Machine-learning estimates for real and hypothetical materials:

formula	symmetry	system	theory	remark	result
BaC2O2N2 (01-12) surface	R-3c	-	ML-r2SCAN meta-GGA	-	surface energy γ 0.37 J/m²
Ca5Se4S	I4/mmm	-	ML-HSE06 hybrid DFT	-	estimated energy band gap 3.03 eV
Hf3GeO8	P-43m	interstitial hydrogen atom	an ML model of the study of a defect (r2SCAN, against HSE06's band edges)	further charges may be stable	defect formation enthalpy at mid-gap E_F under the growth conditions most favourable to the defect 1.41 eV
LiPt2Te3	P-3m1	-	ML-r2SCAN+rVV10	-	compression modulus 44.1 GPa
YNaCs2Sb2 (011) surface	Ibam	-	ML-r2SCAN+rVV10	-	valence band maximum below the vacuum level 3.02 eV
film of Sr3BiN(110) on AgAlS2(101)	-	-	ML-r2SCAN+rVV10 with HSE06 band edges	-	VBM of Sr3BiN relative to AgAlS2 2.55 eV
Lu2Hf4Ta3C6	R-3m	neutral C vacancy, C-rich	ML-r2SCAN meta-GGA	-	formation energy 2.40 eV
Cr in Cu at 750 K	-	-	ML-r2SCAN meta-GGA	-	free energy of solute segregation to grain boundaries -0.30 eV
TbInSiO5	P21/c	-	ML-r2SCAN+rVV10	-	compression modulus 148 GPa
Ac8Se3SO8	Pm-3m	-	ML-GW (G0W0 from r2SCAN)	-	estimated energy band gap 3.85 eV
ScY3HO5	C2/m	-	ML-HSE06 hybrid DFT	-	estimated energy band gap 0.33 eV
ZrRh3(110) deposited on hexagonal MoTe2(0001)	-	-	ML-r2SCAN+rVV10	this method failed a lab check	work of interfacial separation 1.73 J/m²